Estimates for ideal, clean interfaces

Ni₃Se₂(112̄0) [R32]/Nb₂C(011) [Pnma] by ML-estimated r2SCAN+rVV10 → work of separation per unit area 3.6 J m-2
V₃Si(100) [Pm3̄n]/V₃S(100) [I4̄2m] by ML-estimated r2SCAN+rVV10 → work of separation per unit area 4.9 J m-2
P21/c PrCuS2(001) on I222 Ag2BaSnS4(001) by ML-estimated r2SCAN+rVV10 → work of separation per unit area 0.8 J m-2
Ti₃SiC₂(101̄2) [P6₃/mmc]/InAs(100) [F4̄3m] by ML-estimated r2SCAN+rVV10 (remark: this method failed a lab check: work of separation) → work of separation per unit area 1.8 J m-2
BaNiO₃(112̄0) [P6₃/mmc]/Ga₂O₃(101̄1) [R3̄c] by ML-estimated r2SCAN+rVV10 → work of separation per unit area 1 J m-2
NbN(100) [Fm3̄m]/P(010) [Cmce] by ML-estimated r2SCAN+rVV10 (remark: this method failed a lab check: work of separation) → work of separation per unit area 1.1 J m-2
I41/a CaMoO4(001) on Pnma SrH2(100) by ML-estimated r2SCAN+rVV10 → work of separation per unit area 1 J m-2
YSi₂(103) [I4₁/amd]/Si(100) [Fd3̄m] by ML-estimated r2SCAN+rVV10 (remark: this method failed a lab check: work of separation) → work of separation per unit area 1.8 J m-2